Estimated by a model fitted to DFT

Crystal & Functional & Remark & Result \\
\hline
Cmcm YGe(010) on R32 Ni3S2(10-11) & ML-estimated r²SCAN+rVV10 & - & work of separation per unit area 2.01 J m⁻² \\
SrPd$_{5}$(11$\bar{2}$1) with a CaTi$_{2}$O$_{4}$(010) overlayer & ML-estimated r²SCAN+rVV10 & - & work of separation per unit area 2.32 J m⁻² \\
NdGa$_{2}$(0001) with a Cr(100) overlayer & ML-estimated r²SCAN+rVV10 & - & work of separation per unit area 2.85 J m⁻² \\
BeTe(110) with a Ti$_{3}$AlN(110) overlayer & ML-estimated r²SCAN+rVV10 & this method failed a lab check: work of separation & work of separation per unit area 2.11 J m⁻² \\
Pm-3m YB6(110) on I4/m Nb5Te4(100) & ML-estimated r²SCAN+rVV10 & - & work of separation per unit area 0.59 J m⁻² \\
LaGa$_{2}$(0001) with a Nb$_{3}$Au(111) overlayer & ML-estimated r²SCAN+rVV10 & - & work of separation per unit area 3.93 J m⁻² \\
Sr(111) on SrO(110) (rock salt structure) & ML-estimated r²SCAN+rVV10 & this method failed a lab check: a work of adhesion's change between two substrates & interface separation energy 1.12 J m⁻² \\
CaTi$_{2}$O$_{4}$(021) with a TiRe(110) overlayer & ML-estimated r²SCAN+rVV10 & - & work of separation per unit area 3.92 J m⁻² \\
YCuS$_{2}$(100) with a CuSe$_{2}$(101) overlayer & ML-estimated r²SCAN+rVV10 & this method failed a lab check: work of separation & work of separation per unit area 0.39 J m⁻² \\
MnF$_{2}$(100) with a Li$_{2}$AgSb(110) overlayer & ML-estimated r²SCAN+rVV10 & - & work of separation per unit area 1.16 J m⁻² \\
HgCdTe$_{2}$(100) [zincblende (110)] with a Cu$_{3}$Al(100) overlayer & ML-estimated r²SCAN+rVV10 & this method failed a lab check: work of separation & work of separation per unit area 1.13 J m⁻² \\
NbIr(101) with a hexagonal C(0001) overlayer & ML-estimated r²SCAN+rVV10 & - & work of separation per unit area 0.76 J m⁻² \\
MoN(10$\bar{1}$0) with a ZrRh$_{3}$(110) overlayer & ML-estimated r²SCAN+rVV10 & - & work of separation per unit area 3.85 J m⁻² \\
OsP$_{2}$(001) with a cubic ZrO$_{2}$(110) overlayer & ML-estimated r²SCAN+rVV10 & - & work of separation per unit area 1.5 J m⁻² \\
LaOF(101) with a LaSn$_{3}$(111) overlayer & ML-estimated r²SCAN+rVV10 & this method failed a lab check: work of separation & work of separation per unit area 0.77 J m⁻² \\
TaMoN(001) with a ZrIr$_{3}$(100) overlayer & ML-estimated r²SCAN+rVV10 & - & work of separation per unit area 3.18 J m⁻² \\
ScAlN$_{2}$(100) [wurtzite (11-20)] with a MgMoN$_{2}$(0001) overlayer & ML-estimated r²SCAN+rVV10 & - & work of separation per unit area 2.19 J m⁻² \\
Ga$_{4}$GeO$_{8}$(001) with a SrSn(001) overlayer & ML-estimated r²SCAN+rVV10 & this method failed a lab check: work of separation & work of separation per unit area 1.33 J m⁻² \\
SrMg$_{2}$Sb$_{2}$(0001) with an As$_{2}$S$_{3}$(010) overlayer & ML-estimated r²SCAN+rVV10 & - & work of separation per unit area 0.54 J m⁻² \\
TiSb$_{2}$(112) with a Mn$_{2}$Au(001) overlayer & ML-estimated r²SCAN+rVV10 & - & work of separation per unit area 2.51 J m⁻² \\
AuSn(10$\bar{1}$0) with a Ti$_{3}$B$_{4}$(001) overlayer & ML-estimated r²SCAN+rVV10 & - & work of separation per unit area 2.67 J m⁻² \\
Hf(10$\bar{1}$1) with a Cu$_{3}$Al(001) overlayer & ML-estimated r²SCAN+rVV10 & - & work of separation per unit area 3.6 J m⁻² \\
Cs$_{2}$O(0001) with a MgAu(111) overlayer & ML-estimated r²SCAN+rVV10 & this method failed a lab check: work of separation & work of separation per unit area 0.49 J m⁻² \\
LaRu$_{2}$(110) with a Co$_{2}$Si(100) overlayer & ML-estimated r²SCAN+rVV10 & - & work of separation per unit area 4.31 J m⁻² \\
KTbS$_{2}$(0001) with a Zr$_{2}$Se(100) overlayer & ML-estimated r²SCAN+rVV10 & this method failed a lab check: work of separation & work of separation per unit area 0.28 J m⁻² \\
P63/mcm Hf5Al3N(10-11) on Pnma InSbS3(001) & ML-estimated r²SCAN+rVV10 & this method failed a lab check: work of separation & work of separation per unit area 2.59 J m⁻² \\
Pa-3 PdAs2(100) on Fm-3m HgF2(100) & ML-estimated r²SCAN+rVV10 & this method failed a lab check: work of separation & work of separation per unit area 1.61 J m⁻² \\
P(010) with a TaB(001) overlayer & ML-estimated r²SCAN+rVV10 & this method failed a lab check: work of separation & work of separation per unit area 2.74 J m⁻² \\
Pnnm CaBr2(010) on P42/m PdS(100) & ML-estimated r²SCAN+rVV10 & - & work of separation per unit area 0.48 J m⁻² \\
SrSb$_{2}$O$_{6}$(11$\bar{2}$0) with a BeO(0001)A overlayer & ML-estimated r²SCAN+rVV10 & - & work of separation per unit area 2.5 J m⁻² \\
Co$_{2}$Al$_{9}$(001) with a Pd$_{3}$Sn(100) overlayer & ML-estimated r²SCAN+rVV10 & - & work of separation per unit area 4.38 J m⁻² \\
La(001) on a FeB-type HfSi(111) substrate & ML-estimated r²SCAN+rVV10 & this method has passed no lab check, and failed one on pairs that react & interface separation energy 2.35 J m⁻² \\